Surrogate-model predictions for real and hypothetical materials.

When an YRh5/InAs(100) Schottky junction is calculated with ML-r2SCAN with HSE06 band edges (remark: this method failed a lab check), the electron barrier is -0.45 eV.
We ran ML-r²SCAN on Eu6ReO12 in C2 (remark: without LO-TO splitting) and found that its highest zone-center phonon frequency is 724 cm-1.
We ran ML-r2SCAN+rVV10 on Fe(110) on ZrO2(100) (polar orthorhombic hafnia structure) (remark: this method failed a lab check) and found that its work of separation is 1.93 J/m².
When rhombohedral C1 Cl1 Gd2 in #166 is calculated with ML-GGA-PBEsol, the phonon-limited resistivity at 300 K is 37.7 μΩ cm.
We ran ML-r²SCAN on triclinic Ag2 Al6 Ca3 In18 Sn6(11-1) surface in #1 and found that its surface energy is 0.53 J/m2.
When the neutral Sc vacancy (V(Sc)) in orthorhombic S4 Sc6 Sn1 in #63 (Sc-rich) is calculated with ML-r²SCAN, the formation energy is 1.30 eV.
We ran ML-DD-RSH-CAM on the Ca self-interstitial (Ca(i)) in monoclinic Ca2 N3 Nb1 in #15 (remark: further charges may be stable) and found that its transition level above valence band (+1/0) is 2.54 eV.
We ran ML-r²SCAN on the (111) surface of BaCaCd2As3 in C2/m and found that its ionization energy is 3.43 eV.
We ran ML-r2SCAN+rVV10 with HSE06 band edges on the Te vacancy (V(Te)) in tetragonal lithium indium ditelluride in #122 (remark: further charges may be stable) and found that its transition level above valence band (0/-1) is 1.87 eV.
When tetragonal La2 P3 Pt4 in #119 is calculated with ML-r²SCAN, the formation energy is -1.25 eV/atom.
When tetragonal C1 Ta2 Ti1(001) surface in #129 is calculated with ML-r²SCAN, the adsorption energy of N by r2SCAN is -1.02 eV.
When monoclinic Ag1 Cl6 K3 Ni1 in #15 is calculated with ML-r2SCAN+U+rVV10 and HSE06, the static dielectric constant is 6.21.
When Fm-3m LiBr(110) on P-4m2 AlGaAs2(100) [zincblende (110)] is calculated with ML-r2SCAN+rVV10 with HSE06 band edges, the valence offset (film less substrate) is -3.22 eV.
We ran ML-r2SCAN+rVV10 on Re(10-10) (P63/mmc)/GaN(111)A (F-43m) (remark: this method failed a lab check) and found that its work of separation is 4.07 J/m².
We ran an ML model of the study of a defect (r2SCAN+rVV10, against HSE06's band edges) on O replacing Se (O(Se)) in monoclinic Ag2 Mg1 Se4 Si1 in #8 (remark: further charges may be stable) and found that its defect's formation energy in mid-gap, under the growth that favours it is 1.42 eV.
We ran ML-r²SCAN on monoclinic Ni1 Pt2 Y8 in #12 and found that its shear modulus is 24.4 GPa.
When tetragonal Ga2 Po1 S2 in #109 is calculated with ML-r2SCAN+rVV10, the mean electron effective mass is 0.36 m_e.
We ran ML-HSE on Ge replacing P (Ge(P)) in tetragonal cadmium diphosphide in #96 (remark: further charges may be stable) and found that its transition level above valence band (0/-1) is 0.78 eV.
We ran ML-HSE06 + SOC on GaAs0.0625P0.75Sb0.1875/Ge on Ge(001) (remark: this method failed a lab check) and found that its electron barrier from the first layer into the second is -0.13 eV.
We ran ML-r2SCAN+rVV10 with HSE06 band edges on monolayer ZrSe2 on Ni(111) (remark: this method failed a lab check) and found that its electron barrier is 0.30 eV.
We ran ML-r²SCAN on Na2AlGeO3Br in Pmn21 and found that its mean electron effective mass is 0.94 m_e.
When Y2S2Se in P63/mmc is calculated with ML-r²SCAN (remark: without LO-TO splitting), the highest zone-center phonon frequency is 317 cm-1.
We ran ML-r²SCAN on cubic Pb3 Yb1 in #221 and found that its formation energy is -0.39 eV/atom.
When the a-La0.6Hf0.4O1.7/4H-SiC insulator-semiconductor interface is calculated with ML-r2SCAN with hybrid band edges (remark: a learned potential made the glass; this method failed a lab check), the electron barrier is 0.45 eV.
We ran ML-r²SCAN on monoclinic B2 Er2 Na2 O7 in #14 and found that its static dielectric constant is 10.7.
We ran ML-r2SCAN+rVV10 on monoclinic C4H3KN2O4 in #15 and found that its estimated band gap is 3.22 eV.
When Ti3Be8Al3GaW9 in P-42m is calculated with ML-r²SCAN, the mean linear thermal expansion at 300 K is 6.5 ppm/K.
We ran ML-HSE06 + SOC on the In0.4375Al0.5Ga0.0625As/Al0.6875In0.3125As0.75Sb0.25 heterojunction (substrate: In0.3125Al0.6875P(110)) (remark: this method failed a lab check) and found that its electron barrier from the first layer into the second is -0.09 eV.
When tetragonal Ba1 O7 Pa2 Rb2 in #139 is calculated with ML-r2SCAN+U+rVV10, the formation energy is -3.34 eV/atom.
We ran ML-r2SCAN+rVV10 with HSE06 band edges on LaGaO3(110) (Pnma) deposited on CuInSe2(110) (I-42d) and found that its valence offset (film less substrate) is -2.87 eV.
We ran ML-r2SCAN+rVV10 on orthorhombic Ba1 In2 S2 Se2 in #22 and found that its bulk modulus is 32.9 GPa.
We ran ML-GGA-PBEsol on monoclinic C1 Ce5 Ge3 in #6 and found that its formation energy is -0.59 eV/atom.